Estimates from a network trained on simulations for materials that may not exist

amorphous YTaO4/Si interface by ML-r2SCAN with hybrid band edges, after melting in r2SCAN (remark: this method failed a lab check) -> band offset CBM(YTaO4) − CBM(Si) 1.14 eV
La3InO6 in R-3, No. 148, (0001)-oriented surface by ML-r2SCAN -> ionization potential 4.63 eV
AgSb(SO4)2 in P-1 by ML-r2SCAN -> effective mass of a hole (m*_h) 5.4 m_0
matlockite-type GdOCl, neutral V_O center, O-rich by ML-r2SCAN+rVV10 -> E_form 6.76 eV
BaCaSi2O6 in Cc, No. 9, (101)-oriented surface by ML-r2SCAN -> ionization potential 5.54 eV
ScPdP in Pnma, No. 62 by ML-r2SCAN -> bulk modulus B_0 145 GPa
Au solute in Cu at 650 K by ML-r2SCAN -> ΔG_seg at grain boundaries -0.33 eV
In0.5Ga0.5As/AlAs on InAs(001) by ML-HSE06+SOC (remark: this method failed a lab check) -> band offset VBM(In0.5Ga0.5As) − VBM(AlAs) 0.35 eV
GaAs/In0.375Al0.625As, pseudomorphic on GaAs(001) by ML-HSE06+SOC (remark: this method failed a lab check) -> band offset VBM(GaAs) − VBM(In0.375Al0.625As) 0.19 eV
monolayer phosphorene on RuAl(110) by ML-r2SCAN+rVV10 -> W_ad (unrelaxed) 3.83 J m⁻²
amorphous Ti45Ta33Sb22 oxide by an ML model of a learned potential -> dens. 5.17 g/cc
BaAl4S7 in Pmn21, No. 31, Si_Al center, in the growth that favours it most by ML-r2SCAN with HSE06 band edges (remark: further charges may be stable) -> formation energy with the Fermi level at midgap 0.39 eV
KCeSe2 in R-3m, No. 166, (10-14)-oriented surface by ML-r2SCAN -> ionization potential 3.41 eV
Cs2LiAlF6 in R-3m, (01-12) surface, from the bulk band edges by ML-r2SCAN -> ionization potential 7.15 eV
TiZn2 in contact with AlN(0001) by ML-r2SCAN -> interfacial energy γ 1.55 J m⁻²
HfTe2(0001) deposited on ferroelectric orthorhombic HfO2(110) by ML-r2SCAN+rVV10 (remark: this method failed a lab check) -> separation work 0.48 J m⁻²
ZrSiS–1L h-BN interface by ML-r2SCAN+rVV10 -> W_ad (unrelaxed) 0.28 J m⁻²
Ca2HfReO7 in Pbcn, No. 60 by ML-HSE06 -> ε_∞ 4.92
ZnSe/Zn0.9375Mg0.0625Se, pseudomorphic on ZnS0.5Se0.5(001) by ML-HSE06+SOC (remark: this method failed a lab check) -> band offset CBM(Zn0.9375Mg0.0625Se) − CBM(ZnSe) 0.00 eV
β-Al1.25Ga0.75O3/β-In0.25Ga1.75O3, pseudomorphic on β-Al1.25In0.25Ga0.5O3(010) by an ML model of a dielectric-dependent hybrid+SOC (remark: this method failed a lab check) -> band offset VBM(β-Al1.25Ga0.75O3) − VBM(β-In0.25Ga1.75O3) -0.06 eV
Ti3Fe on amorphous HfO2 with 4.5 O/nm² between them by ML-r2SCAN (remark: a learned potential made the glass; this method failed a lab check) -> effective gate work function φ_m,eff 3.63 eV
PSeCl3 in P2/c, No. 13, H_i center by ML-HSE06 (remark: further charges may be stable) -> trap level E_t − E_v (−/0) 1.85 eV
LuSc2WRu4 in P-1, No. 2, (01-1)-oriented surface by ML-r2SCAN -> energy of hydrogen adsorption with the regularized-restored SCAN (r²SCAN) functional -1.15 eV
Ag2GaBTe4 in I-4, Te vacancy, in the growth that favours it most by ML-r2SCAN with HSE06 band edges (remark: further charges may be stable) -> formation energy with the Fermi level at midgap 2.15 eV